A fitted model's guesses for materials that may not exist

1. BaGa2SiS6 (space group P1): ML-r2SCANh (remark: without LO-TO splitting) top zone-centre optical mode 534 1/cm